At the ML-DFT (r2SCAN) level, TiPd4Co3 (Immm, orthorhombic) shows an optical reflectivity R at 650 nm of 62.7 %.